Estimates, from a fitted model

Columns: ML-estimated bulk modulus K [GPa]; ML-estimated thermal conductivity [W/(m K)]; ML-estimated Young's modulus [gigapascals]; ML-estimated ΔH_f [eV per atom]
Cr2Ga [P-31m]: 160 7.8 231 -0.05
Y2TaVO8: 150 5.2 161 -3.37
Mg(OH)2·H2O: 34 10 70 -1.60
Sn7Rh3: 120 11 146 -0.42
Y2S2(MoS4): 48 2.6 56 -1.50
YbVSe4: 46 1.3 45.0 -1.13
Zr6AlSiC4: 160 19 280 -0.96
MoNbPd: 220 40 212 -0.19